Surrogate-model predictions

Within ML-r2SCAN+rVV10, R-3m PtCoO2(0001) on P4/mmm TiAl(001) is found to have a work per unit area to separate the interface into two free surfaces of 7.89 J m-2.

Within ML-r2SCAN+rVV10, Pm-3m LaB6(111) on Cmcm YSi(001) is found to have a work per unit area to separate the interface into two free surfaces of 1.72 J m-2.

I4/mcm CuAl2(110) on Pnma TlAgTe(001) was studied in ML-r2SCAN+rVV10 (remark: this method failed a lab check: work of separation), where its work per unit area to separate the interface into two free surfaces equals 1.24 J m-2.

a film of cubic TiIr3(100) on hexagonal GdInO3(10-10) was studied in ML-r2SCAN+rVV10 (remark: this method failed a lab check: work of separation), where its work per unit area to separate the interface into two free surfaces equals 2.68 J m-2.